Estimated by a model fitted to DFT

Pnma Ni2Ge(101) on I4/mcm TiSb2(110); ML-predicted r2SCAN+rVV10; work of separation W_sep: 2.48 J/m2
A15 Cr3Si(100) on an α-Ga(001) substrate; ML-predicted r2SCAN+rVV10; work of separation W_sep: 3.14 J/m2
kagome CoSn(10-10) on a trigonal SiTe2(10-10) substrate; ML-predicted r2SCAN+rVV10; work of separation W_sep: 1.36 J/m2
orthorhombic BaTiO3(010) on a hexagonal Si3N4(10-10) substrate; ML-predicted r2SCAN+rVV10; work of separation W_sep: 1.72 J/m2
zinc-blende BeTe(110) on a cubic KCl(100) substrate; ML-predicted r2SCAN+rVV10; work of separation W_sep: 0.16 J/m2
hexagonal Ti2AlC(0001) on a tetragonal ZrO2(001) substrate; ML-predicted r2SCAN+rVV10 (remark: this method failed a lab check: work of separation); work of separation W_sep: 3.34 J/m2
monoclinic TaSb2(10-1) on a cubic RhSi(100) substrate; ML-predicted r2SCAN+rVV10; work of separation W_sep: 1.3 J/m2
L12 VIr3(111) on a fcc Pd(100) substrate; ML-predicted r2SCAN+rVV10; work of separation W_sep: 4.44 J/m2
Pm-3m TaIr3(100) on I-42d ZnGeP2(100); ML-predicted r2SCAN+rVV10 (remark: this method failed a lab check: work of separation); work of separation W_sep: 3.59 J/m2
tetragonal BaNb4O6(001) on a tetragonal ScVO4(110) substrate; ML-predicted r2SCAN+rVV10 (remark: this method failed a lab check: work of separation); work of separation W_sep: 1.14 J/m2
orthorhombic V3B4(001) on a tetragonal Ti5Si4(101) substrate; ML-predicted r2SCAN+rVV10; work of separation W_sep: 4.67 J/m2
cubic HoTe(100) on a hexagonal Li3As(10-11) substrate; ML-predicted r2SCAN+rVV10 (remark: this method failed a lab check: work of separation); work of separation W_sep: 0.95 J/m2
Be(0001) on ζ-Fe2N-type Mo2C(111); ML-predicted r2SCAN+rVV10 (remark: this method has passed no lab check, and failed one on pairs that react); work of separation W_sep: 3.14 J/m2
hexagonal Ti2GaC(0001) on a hexagonal GaS(0001) substrate; ML-predicted r2SCAN+rVV10 (remark: this method failed a lab check: work of separation); work of separation W_sep: 1.93 J/m2
P-62m Pd2Ge(11-21) on Imm2 Cu2SnTe3(010); ML-predicted r2SCAN+rVV10; work of separation W_sep: 1.01 J/m2
Im-3m W(110) on P-31m PbSb2O6(10-11); ML-predicted r2SCAN+rVV10 (remark: this method failed a lab check: work of separation); work of separation W_sep: 2.66 J/m2
bcc Ta(111) on an AlB2-type ThNi2(0001) substrate; ML-predicted r2SCAN+rVV10; work of separation W_sep: 4.54 J/m2
B2 ErMg(111) on a C15 PrMg2(111) substrate; ML-predicted r2SCAN+rVV10; work of separation W_sep: 1.98 J/m2
hexagonal Ti2GaC(0001) on a tetragonal Ga2Te5(100) substrate; ML-predicted r2SCAN+rVV10 (remark: this method failed a lab check: work of separation); work of separation W_sep: 2.83 J/m2
rhombohedral Sr2NI(0001) on a monoclinic LaNbO4(22-1) substrate; ML-predicted r2SCAN+rVV10; work of separation W_sep: 0.31 J/m2
tetragonal ZrAl3(001) on a cubic ZrC(100) substrate; ML-predicted r2SCAN+rVV10; work of separation W_sep: 2.12 J/m2
rhombohedral LiCoO2(0001) on a cubic PbSe(111) substrate; ML-predicted r2SCAN+rVV10; work of separation W_sep: 0.84 J/m2
orthorhombic CoB(210) on an orthorhombic SrNbO3(010) substrate; ML-predicted r2SCAN+rVV10; work of separation W_sep: 2.49 J/m2
cubic PdCu3(100) on a cubic PbSe(110) substrate; ML-predicted r2SCAN+rVV10 (remark: this method failed a lab check: work of separation); work of separation W_sep: 1.54 J/m2
AgMg(110) on Al-ended Nb2AlC(0001) (211 MAX structure); ML-predicted r2SCAN+rVV10 (remark: this method has passed no lab check, and failed one on pairs that react); work of separation W_sep: 2.45 J/m2
perovskite NdScO3(001) on a mullite-type Bi2Al4O9(100) substrate; ML-predicted r2SCAN+rVV10; work of separation W_sep: 0.74 J/m2
cubic Mo3Ga(100) on a monoclinic BiVO4(010) substrate; ML-predicted r2SCAN+rVV10 (remark: this method failed a lab check: work of separation); work of separation W_sep: 1.95 J/m2
Zr(0001) on Ti-terminated 312 MAX-type Ti3SiC2(0001); ML-predicted r2SCAN+rVV10 (remark: this method has passed no lab check, and failed one on pairs that react); work of separation W_sep: 3.93 J/m2
cubic ZrIr3(111) on a Td-WTe2(001) substrate; ML-predicted r2SCAN+rVV10; work of separation W_sep: 1.49 J/m2
Rh(001) on wurtzite-type GaN(10−10); ML-predicted r2SCAN+rVV10 (remark: this method failed its lab check); work of separation W_sep: 2.92 J/m2
hexagonal TaB2(10-12) on a tetragonal MnPd(001) substrate; ML-predicted r2SCAN+rVV10; work of separation W_sep: 4.32 J/m2
cubic Th3P4(110) on a cubic CdS(110) substrate; ML-predicted r2SCAN+rVV10; work of separation W_sep: 1.05 J/m2